# Approximate values from a learned model for real and hypothetical materials

Calculations on Al3InSb4 (P-4) with ML-r2SCAN+rVV10 yield a direction-averaged coefficient of linear thermal expansion (CLTE) at 300 K of 4.9 10⁻⁶/K.

With ML-r2SCAN, we obtain for Sr and P on each other's sites in Sr3P4O13 (P-1) (charge: 0) a site-exchange energy for two neighboring atoms of 5.54 eV.

With an ML model of a dielectric-dependent hybrid + SOC, we obtain for the β-In0.25Ga1.75O3–β-AlIn0.5Ga0.5O3 heterointerface on a (010) β-Al0.25Ga1.75O3 substrate (remark: this method failed a lab check) a band offset VBM(β-In0.25Ga1.75O3) − VBM(β-AlIn0.5Ga0.5O3) of 0.01 eV.

With ML-HSE06, we obtain for the Sc_Zn defect in cubic Sc3ZnGaS7 (I23) (remark: further charges may be stable) a trap level E_t − E_v (0/-1) of 2.51 eV.

Calculations on the Sb_Te defect in cubic Cu3NbTe4 (P-43m) (under the most favorable growth conditions for the defect) with ML-r2SCAN+rVV10 with HSE06 band edges (remark: further charges may be stable) yield an energy of defect formation with the Fermi level at the gap centre of 0.82 eV.

Calculations on N on Se's site in AgGa2AsSe2 (I-4m2) with ML-HSE06 (remark: further charges may be stable) yield a trap level E_t − E_v (0/-1) of 0.29 eV.

Calculations on Hf3Zr3Nb9Pt (I4/mmm) with ML-r2SCAN yield a predicted energy gap of 0.00 eV.

With ML-r2SCAN+rVV10, we obtain for P-6m2 TaN(10-11) on Pmc21 ScAlN2(110) [wurtzite (10-10)] (remark: this method failed a lab check) an interfacial work of separation of 3.29 J m-2.